Estimates from a network trained on simulations for possibly hypothetical materials.

With ML-r2SCAN, we obtain for the Cd/AlGaAs2(001) metal-semiconductor junction a specific interfacial energy of 0.59 J m⁻².
Calculations on the VCoSi/InP(001) metal-semiconductor junction with ML-r2SCAN yield a specific interfacial energy of 1.29 J m⁻².
With ML-r2SCAN, we obtain for the VB2/Ga2AsP(001) metal-semiconductor junction a specific interfacial energy of 1.74 J m⁻².
Calculations on the Lu3Si5/6H-SiC(000-1) metal-semiconductor junction with ML-r2SCAN yield a specific interfacial energy of 1.30 J m⁻².
With ML-r2SCAN, we obtain for the Zr3Co/4H-SiC(0001) metal-semiconductor junction a specific interfacial energy of 0.69 J m⁻².
With ML-r2SCAN, we obtain for the HfC/ZnO(000-1) metal-semiconductor junction a specific interfacial energy of -3.61 J m⁻².
With ML-r2SCAN, we obtain for the Nb3Sn/BP(001) metal-semiconductor junction a specific interfacial energy of 1.04 J m⁻².
With ML-r2SCAN, we obtain for NbNi3 on InAlP2(001) a specific interfacial energy of 0.45 J m⁻².
Calculations on VIr on Si(110) with ML-r2SCAN yield a specific interfacial energy of 0.27 J m⁻².
Calculations on the PdSb/Ge(111) metal-semiconductor junction with ML-r2SCAN yield a specific interfacial energy of 0.46 J m⁻².
With ML-r2SCAN, we obtain for the VSi2/c-BN(110) metal-semiconductor junction a specific interfacial energy of 3.99 J m⁻².
With ML-r2SCAN, we obtain for the PdIn/AlGaAs2(001) metal-semiconductor junction a specific interfacial energy of 0.88 J m⁻².
Calculations on the Zr2Rh/diamond(110) metal-semiconductor junction with ML-r2SCAN yield a specific interfacial energy of 2.99 J m⁻².
Calculations on the Rh3Se8/β-Ga2O3(001) metal-semiconductor junction with ML-r2SCAN yield a specific interfacial energy of 1.62 J m⁻².
With ML-r2SCAN, we obtain for the Lu5Si3/N-terminated diamond(110) metal-semiconductor junction a specific interfacial energy of 4.58 J m⁻².
With ML-r2SCAN, we obtain for the TaN/CdS(0001) metal-semiconductor junction a specific interfacial energy of -1.04 J m⁻².